# Approximate values from a learned model for known or invented materials (not first-principles results)

## Ba9Mn2Mo4O21 (I4/mmm, No. 139)
ML-r2SCAN+U results
site magnetic moment (max.): 4.0 μ_B

## NiScAlS4 (P21/m, No. 11)
ML-r2SCAN+rVV10 results
site magnetic moment (max.): 1.40 μ_B

## Ni4Bi4O11 (Cmme, No. 67)
ML-DFT (r2SCAN) results
site magnetic moment (max.): 1.59 μ_B

## Zr3Nb2CrAs3 (I4/mmm, No. 139)
ML-DFT (PBEsol) results
site magnetic moment (max.): 1.49 μ_B

## CePt2Pd2C (I4/mmm, No. 139)
ML-r2SCAN+rVV10 results
site magnetic moment (max.): 0.86 μ_B

## K3FeI3Br2F (P1)
ML-hybrid DFT (HSE06) results
site magnetic moment (max.): 3.9 μ_B

## CrCo3Ge2Sb2 (P-1, No. 2)
ML-DFT (r2SCAN) results
site magnetic moment (max.): 3.07 μ_B

## Ba4Ca6Ni10Te14O21 (Fd-3m)
ML-DFT (r2SCAN) results
site magnetic moment (max.): 1.04 μ_B

## Ti2ReTe4 (P21/m, No. 11)
ML-DFT (r2SCAN) results
site magnetic moment (max.): 0.76 μ_B

## NaCu2Rh2O7 (Pnma)
ML-r2SCAN+U results
site magnetic moment (max.): 0.56 μ_B

## BiV2O5 (Pbam, No. 55)
ML-DFT (r2SCAN) results
site magnetic moment (max.): 1.01 μ_B

## Ag2RuCrO6 (P-1, No. 2)
ML-DFT (r2SCAN) results
site magnetic moment (max.): 1.50 μ_B

## PaAl5FeNi2Ag (P4/mmm)
ML-DFT (r2SCAN) results
site magnetic moment (max.): 1.64 μ_B

## La2Mg3Mn3Ga (P63/mmc)
ML-DFT (r2SCAN) results
site magnetic moment (max.): 4.1 μ_B

## NiPb7O16 (C2, No. 5)
ML-r2SCANh results
site magnetic moment (max.): 1.44 μ_B

## Y6PuO12 (R-3, No. 148)
ML-DFT (r2SCAN) results
site magnetic moment (max.): 1.84 μ_B

## NiMnS2 (P-3m1)
ML-DFT (r2SCAN) results
site magnetic moment (max.): 4.1 μ_B

## MoFe7 (P4mm)
ML-DFT (r2SCAN) results
site magnetic moment (max.): 2.94 μ_B

## NaPr3MnTi3O12 (P-1, No. 2)
ML-r2SCAN+U results
remark: 4f moments left out
site magnetic moment (max.): 4.2 μ_B

## MgMn6N4O5 (Pmma, No. 51)
ML-r2SCAN+U results
site magnetic moment (max.): 3.53 μ_B

## Mn2SiGeO6 (R3, No. 146)
ML-r2SCAN+rVV10 results
site magnetic moment (max.): 4.1 μ_B

## MgFe18Si5Mo18N3 (P3m1)
ML-DFT (r2SCAN) results
site magnetic moment (max.): 2.72 μ_B

## Pt24RuSi7 (R-3m, No. 166)
ML-DFT (r2SCAN) results
site magnetic moment (max.): 1.76 μ_B

## PbFeSi2O6 (P-1, No. 2)
ML-r2SCAN+U results
site magnetic moment (max.): 3.49 μ_B